Estimated by a model fitted to DFT

- Pm-3m VRh3(110) on Pnma SrTa2O6(001): surrogate r²SCAN+rVV10 (remark: this method failed a lab check: work of separation) ideal work of separation (W_sep) 1.77 J/m²
- Pm-3n W(111) on Fm-3m Cs2TeCl6(111): surrogate r²SCAN+rVV10 (remark: this method failed a lab check: work of separation) ideal work of separation (W_sep) 1.79 J/m²
- ScRh₃ (100) grown on LaP (100): surrogate r²SCAN+rVV10 (remark: this method failed a lab check: work of separation) ideal work of separation (W_sep) 3.02 J/m²
- AgInO₂ (01-12) grown on cubic GeTe (100): surrogate r²SCAN+rVV10 ideal work of separation (W_sep) 0.83 J/m²
- Ru (0001) grown on SrAl₄O₇ (100): surrogate r²SCAN+rVV10 (remark: this method failed a lab check: work of separation) ideal work of separation (W_sep) 0.97 J/m²
- Pm (0001) grown on Ge₂Sb₂Te₅ (0001): surrogate r²SCAN+rVV10 (remark: this method failed a lab check: work of separation) ideal work of separation (W_sep) 1.9 J/m²
- TaC (100) grown on LaTaO₄ (100): surrogate r²SCAN+rVV10 (remark: this method failed a lab check: work of separation) ideal work of separation (W_sep) 0.89 J/m²
- bcc W (111) grown on MnO₂ (101): surrogate r²SCAN+rVV10 (remark: this method failed a lab check: work of separation) ideal work of separation (W_sep) 3.8 J/m²
- InAs (110) grown on WS₂ (0001): surrogate r²SCAN+rVV10 ideal work of separation (W_sep) 0.24 J/m²
- P42/nmc Nb4O5(201) on P63/mmc Pr(0001): surrogate r²SCAN+rVV10 ideal work of separation (W_sep) 2.21 J/m²
- PrHg (110) grown on KCl (110): surrogate r²SCAN+rVV10 (remark: this method failed a lab check: work of separation) ideal work of separation (W_sep) 0.4 J/m²
- Nb₂O₅ (100) grown on Cr₂O₃ (01-12): surrogate r²SCAN+rVV10 ideal work of separation (W_sep) 2.71 J/m²
- P4/mmm NbIr(101) on P63/mmc Li3As(0001): surrogate r²SCAN+rVV10 (remark: this method failed a lab check: work of separation) ideal work of separation (W_sep) 1.5 J/m²
- LiAlSi (100) grown on BaPbO₃ (100): surrogate r²SCAN+rVV10 ideal work of separation (W_sep) 3.47 J/m²
- P63/mmc Ru(0001) on C2/c Al2Ge2O7(100): surrogate r²SCAN+rVV10 (remark: this method failed a lab check: work of separation) ideal work of separation (W_sep) 1.26 J/m²
- Nb₂Se₉ (010) grown on NiO (100): surrogate r²SCAN+rVV10 ideal work of separation (W_sep) 0.64 J/m²
- Au (100) grown on MgAg (110): surrogate r²SCAN+rVV10 ideal work of separation (W_sep) 2.65 J/m²
- NaO (10-10) grown on CdSnAs₂ (101): surrogate r²SCAN+rVV10 ideal work of separation (W_sep) 0.75 J/m²
- NbSe₂ (0001) grown on InN (11-20): surrogate r²SCAN+rVV10 (remark: this method failed a lab check: work of separation) ideal work of separation (W_sep) 0.58 J/m²
- Nb (110) on a SnO2-terminated BaSnO₃ (001) substrate: surrogate r²SCAN+rVV10 (remark: this method failed a lab check: a work of adhesion's change between two substrates) separation work 3.46 J/m²
- Na₂Te (110) grown on Ba₂PbO₄ (001): surrogate r²SCAN+rVV10 ideal work of separation (W_sep) 0.46 J/m²
- HoRh (100) grown on LiTa₃O₈ (110): surrogate r²SCAN+rVV10 (remark: this method failed a lab check: work of separation) ideal work of separation (W_sep) 1.92 J/m²
- Mo₂N (001) grown on VTc (111): surrogate r²SCAN+rVV10 ideal work of separation (W_sep) 4.28 J/m²
- rhombohedral Ga₂O₃ (01-12) grown on B₆O (01-12): surrogate r²SCAN+rVV10 ideal work of separation (W_sep) 3.05 J/m²
- TaB₂ (0001) grown on K₃Bi (10-10): surrogate r²SCAN+rVV10 (remark: this method failed a lab check: work of separation) ideal work of separation (W_sep) 0.9 J/m²
- Pd₄Se (100) grown on CuS₂ (110): surrogate r²SCAN+rVV10 ideal work of separation (W_sep) 2.38 J/m²
- Nb (111) grown on FePd (101): surrogate r²SCAN+rVV10 ideal work of separation (W_sep) 3.59 J/m²
- TaAs (001) grown on LiTaO₃ (11-20): surrogate r²SCAN+rVV10 (remark: this method failed a lab check: work of separation) ideal work of separation (W_sep) 2.32 J/m²
- Nb (110) grown on LaCuO₂ (11-20): surrogate r²SCAN+rVV10 (remark: this method failed a lab check: work of separation) ideal work of separation (W_sep) 1.56 J/m²
- NbAs (001) grown on TaAs (101): surrogate r²SCAN+rVV10 ideal work of separation (W_sep) 3.78 J/m²
- bcc W (110) grown on PbI₂ (0001): surrogate r²SCAN+rVV10 (remark: this method failed a lab check: work of separation) ideal work of separation (W_sep) 0.54 J/m²
- hexagonal C (0001) grown on TeO₃ (11-20): surrogate r²SCAN+rVV10 (remark: this method failed a lab check: work of separation) ideal work of separation (W_sep) 0.52 J/m²